Surrogate-model predictions for known or invented materials (not simulated directly).

[ML-HSE06+SOC] MgO–CdxZn1−xO (x = 0.1875) heterointerface, strained to ZnO (0001) (remark: this method failed a lab check): valence band offset Ev(MgO) − Ev(Cd0.1875Zn0.8125O) = -0.84 eV